* GeHf (Pnma, no. 62): ML-r2SCAN, from the Fermi surface average unscreened plasma frequency 2.5 eV
* InGa2As3 (Cc): ML-r2SCAN electronic contribution to the dielectric constant from r2SCAN 12
* S-Te-Si-Ge glass (14 at.% Te, 9 at.% Si and 6 at.% Ge, balance S): ML-r2SCAN with HSE06's shift (remark: a learned potential made the glass; this method failed a lab check) predicted Tauc band gap 1.5 eV
* HfNa2S3 (C2/m, no. 12): ML-GW (G₀W₀@r2SCAN) predicted band gap 3.7 eV
* SiLaCaON glass (18 at.% Si, 12.7 at.% La, 10.2 at.% Ca, 47.3 at.% O and 11.8 at.% N): ML-r2SCAN with HSE06's shift (remark: a learned potential made the glass; this method failed a lab check) predicted Tauc band gap 4.5 eV
* Li4Tl2CdPo4Ge2 (Pmmm): ML-r2SCAN+rVV10 shear modulus G 13 GPa
* LaNi2Sb2 (P4/nmm): ML-HSE06+D3 predicted band gap 0.0 eV
* AuBrCu2O4Sc2 (0001) (R-3m, no. 166): ML-r2SCAN ionisation energy 6.4 eV
* Y10Nb7Sn4C5 (P4mm): ML-r2SCAN ħω_p 2.2 eV
* Ti10In3Bi3 (P-62m), (10-12) surface: ML-PBEsol surface formation energy 1.4 J m-2
* Ag4RhY5 (P-3m1, no. 164): ML-PBEsol shear modulus G 27 GPa
* F2O3SZn2 (Pnma, no. 62): ML-r2SCAN static εr 9
* Th2Se5 (Pbcn), P on Se's site: ML-HSE06 (remark: further charges may be stable) (0/1−) charge transition level above the VBM 0.0 eV
* CdSe (P63mc), F on Se's site: ML-r2SCAN+rVV10 with HSE06 band edges (remark: further charges may be stable) (1+/0) charge transition level above the VBM 1.5 eV
* Pt2O (Pnma), neutral Pt vacancy, Pt-rich: ML-r2SCAN energy of formation 0.1 eV
* Te-Ge-Si glass (11 at.% Ge and 9 at.% Si, balance Te): ML-r2SCAN+D3 (remark: a learned potential made the glass) predicted E_gap (excl. tail states) 1.0 eV